Learned estimates of DFT results (not first-principles results).

compound; method; remark; E-modulus [GPa]
amorphous Sb6Se12Te82; ML-r²SCAN+rVV10; a learned potential made the glass; 19.1
amorphous Ge0.46Zr0.33Hf0.21O2; ML-r²SCAN+rVV10; a learned potential made the glass; 100